Estimated by a model fitted to DFT

{"compound": "Hf(0001) on LaInO3(010) (orthorhombic perovskite structure)", "method": "estimated r2SCAN+rVV10", "remark": "this method failed a lab check: a work of adhesion's change between two substrates", "separation work [J m⁻²]": 4.41}
{"compound": "cubic YNi2(110)/cubic ScAl3(111) junction", "method": "estimated r2SCAN+rVV10", "ideal work of separation (W_sep) [J m⁻²]": 3.45}
{"compound": "Li-ended LiAlO2(101) covered by Ag(111)", "method": "estimated r2SCAN+rVV10", "remark": "this method failed a lab check: a work of adhesion's change between two substrates", "separation work [J m⁻²]": 0.52}
{"compound": "P63/mmc AuSn(0001) on Cmcm Zr3AlN(001)", "method": "estimated r2SCAN+rVV10", "ideal work of separation (W_sep) [J m⁻²]": 2.99}
{"compound": "Pmc21 InGaN2(010) [wurtzite (10-10)] on P-3m1 HfSe2(0001)", "method": "estimated r2SCAN+rVV10", "ideal work of separation (W_sep) [J m⁻²]": 0.51}
{"compound": "hexagonal Dy(10-10)/TiO2(112) (I41/amd) junction", "method": "estimated r2SCAN+rVV10", "remark": "this method failed a lab check: work of separation", "ideal work of separation (W_sep) [J m⁻²]": 2.71}
{"compound": "tetragonal IrO2(100)/rhombohedral LaAlO3(11-20) junction", "method": "estimated r2SCAN+rVV10", "remark": "this method failed a lab check: work of separation", "ideal work of separation (W_sep) [J m⁻²]": 3.15}
{"compound": "trigonal SrZn2P2(0001)/orthorhombic Rb2PtS2(011) junction", "method": "estimated r2SCAN+rVV10", "ideal work of separation (W_sep) [J m⁻²]": 0.46}